A fitted model's guesses for possibly hypothetical materials

We ran ML-DFT (r2SCAN) on Pt2Si3 (Pnma, no. 62) and found that its bulk modulus B0 is 175 GPa.
When Cu(100) deposited on Sb(0001) is calculated with ML-r2SCAN+rVV10 (remark: this method failed a lab check), the work of interfacial separation is 1.43 J m-2.
When the In0.1875Ga0.8125As0.9375P0.0625/ZnSe interface on a (001) GaAs substrate is calculated with ML-HSE06+SOC (remark: this method failed a lab check), the valence-band offset (In0.1875Ga0.8125As0.9375P0.0625 minus ZnSe) is 0.95 eV.
We ran ML-r2SCAN+rVV10 on amorphous Pb59Ti41 oxide (remark: a learned potential made the glass) and found that its mass per unit volume is 6.92 g/cm3.
When a (210) slab of Sr4MgLa3O12 (Im-3m, no. 229) is calculated with ML-DFT (r2SCAN), the workfunction is 4.69 eV.
When the (001) surface of MnFe5Ge2 (I4/mmm) is calculated with ML-DFT (r2SCAN), the workfunction is 4.44 eV.
We ran ML-hybrid DFT (HSE06) on Sr2Mn4As2WO14 (Ima2, no. 46) and found that its high-frequency dielectric constant is 3.56.
We ran ML-hybrid DFT (HSE06) on iron(II) chromate (FeCrO4) (Cmcm, no. 63) and found that its high-frequency dielectric constant is 5.54.